an ML model of a dielectric-dependent hybrid + SOC gives the interface of AgNb0.5Ta0.5O3 with LaAlO3, pseudomorphic on PbTiO3(001) (remark: this method failed a lab check) a conduction band discontinuity ΔE_c (positive if higher in LaAlO3) of 1.98 eV.

an ML model of a dielectric-dependent hybrid + SOC gives the interface of β-In0.25Al0.75GaO3 with β-Ga0.5Al1.5O3, pseudomorphic on β-Ga2O3(010) (remark: this method failed a lab check) a conduction band discontinuity ΔE_c (positive if higher in β-Al1.5Ga0.5O3) of 0.95 eV.

an ML model of a dielectric-dependent hybrid + SOC gives the interface of PbTiO3 with BaSn0.5Zr0.5O3, pseudomorphic on Sr0.5Pb0.5HfO3(001) (remark: this method failed a lab check) a conduction band discontinuity ΔE_c (positive if higher in BaZr0.5Sn0.5O3) of 2.89 eV.

an ML model of a dielectric-dependent hybrid + SOC predicts that the interface of LaScO3 with PbTi0.5Zr0.5O3, pseudomorphic on Ca0.5Pb0.5Zr0.75Ti0.25O3(001) (remark: this method failed a lab check) has a conduction band discontinuity ΔE_c (positive if higher in PbZr0.5Ti0.5O3) of -2.14 eV.